Estimated by a model fitted to DFT

| crystal | method | remark | work of separation (WoS) [J/m^2] |
|---|---|---|---|
| cubic LuRh2(110) grown on β-Mg2Si(110) | surrogate r2SCAN+rVV10 | this method failed a lab check: work of separation | 3.1 |
| delafossite PtCoO2(01-12) grown on hexagonal beryllium(0001) | surrogate r2SCAN+rVV10 | - | 2.8 |